Values estimated by a neural network for materials that may not exist (not simulated directly):

When cubic La2O3 (110) with a TiO2 (112) (I4_1/amd) overlayer is calculated with ML-r2SCAN+rVV10 (remark: this method failed a lab check), the work of separation per unit area is 1.10 J m-2.